Throughout this document, values are a machine-learned model's estimates of what the named functional would produce, not calculations or measurements. Some random noise has been added.

For the Pd/Si(111) interface with the Co interstitial (remark: an idealized interface), the bulk-to-interface transfer energy (dopant energy at the best interface site minus that in the semiconductor) expected from ML-r2SCAN is about -1.6 eV.
For one Co atom in an interstitial position attached to a vacancy whose nearest neighbours include four Al in Ge, the interstitial detachment energy (cost of moving the added interstitial far from the cluster, all species neutral) at the ML-HSE06 level of theory is 1.7 eV.
For the total binding energy (fully separated minus clustered, neutral charge states throughout) for the dopant-decorated vacancy C3V in Ge, the ML-HSE06 value is 0.4 eV.
When the interface between Zn(0001) and ζ-Fe2N-type W2C(101) containing 7.1 atoms/nm² of O (remark: not checked against measurements) is treated with ML-r2SCAN, the relaxed separation energy per unit area is about 0.7 J/m2.
The ML-HSE06 functional places the pair dissociation energy (energy needed to split the neutral pair into isolated neutral defects) for the nearest-neighbour configuration of a substitutional Cl atom and a single Be atom replacing Ge in Ge (Fd-3m) at about 1.8 eV.
[ML-r2SCAN] The relaxed work of separation (impurity left on the energetically preferred surface) for NiAl(110) on B-ended aluminium diboride-type ZrB2(0001) with F at 11.5 atoms per nm² where the two meet (remark: not checked against measurements) is 0.86 J/m².
We consider a defect pair in wurtzite GaN with a single Li interstitial next to vanadium substituting for Ga, for which the ML-HSE06 pair stabilization energy (energy saved by combining two neutral defects into a neutral complex) is 0.2 eV.
If ML-HSE06 is used for a dopant-vacancy complex of composition CGa3V in Ge (Fd-3m) (remark: all defects neutral), the resulting total vacancy-dopant binding energy is about 1.9 eV.
With exchange and correlation described by ML-r2SCAN, the segregation energy (minimum dopant energy over interface sites minus its energy within the semiconductor) for N at a site normally held by Si sitting between the NbB film and the Si(001) surface (remark: an idealized interface) is -2.38 eV.
Here the interfacial segregation energy (energy at the preferred interface site, taking the semiconductor interior as zero) for the NbCrN/Si(001) interface with Se on a host lattice site (remark: an idealized interface) is given by ML-r2SCAN as -2.70 eV.
The ML-r2SCAN prediction for the work of adhesion (energy per area to part the interface into relaxed surfaces, leaving the impurity where the energy is lower) of Ir(001) on rock salt-type LiF(110) with 3.0e14 Cl atoms per square centimetre between them (remark: not checked against measurements) is about 0.02 J/m2.
Note on the 1NN complex of Fe at a site normally held by Si with Zr occupying one Si site in SiGe, ordered as zinc blende (the real alloy is random) (remark: all defects neutral): defect-pair binding energy with ML-HSE06 is 1.1 eV.
Turning to Mg substituting for Ge at the junction of VRh3 and Ge(001) (remark: an idealized interface), the ML-r2SCAN interface segregation energy (lowest-energy interface site minus semiconductor bulk site) amounts to -1.7 eV.
The ML-r2SCAN+rVV10 relaxed work of separation for Mo(110) on CrB-type NbB(111) with an amount of O equivalent to 0.20 ML where the two meet (remark: this method has passed no lab check, and failed one on pairs that react) is 4.1 J/m2.
